A fitted model's guesses (not calculations):

With ML-r2SCAN+rVV10, we obtain for SrCu3As2 (C2/m) a bulk modulus B of 80 GPa.

With ML-r2SCAN, we obtain for Zr2Zn16In (R3m) an electrical resistivity at 300 K of 22.1 uOhm cm.

With ML-r2SCAN, we obtain for a TaMoN contact to InGaAs2 (001) an interfacial energy γ of 0.44 J/m².

With ML-r2SCAN, we obtain for a (311)-oriented SrMgGe2As2P2O16 surface (C2/c) a surface energy σ of 0.90 J/m².

Calculations on the N impurity in HCP Co at T = 850 K with ML-r2SCAN yield a Gibbs energy of GB segregation of -0.49 eV.

With ML-r2SCAN+rVV10, we obtain for amorphous Si80B17P3 oxide (remark: a learned potential made the glass) a Young's modulus of 55 GPa.

Calculations on a (10-11)-oriented GaAs surface (P6_3/mmc) with ML-r2SCAN+rVV10 yield a WF of 4.89 eV.

Calculations on a film of NiSi (001) [Pnma] on MoS2 (0001) [R3m] with ML-r2SCAN+rVV10 (remark: this method failed a lab check) yield a work of separation W_sep of 0.70 J/m².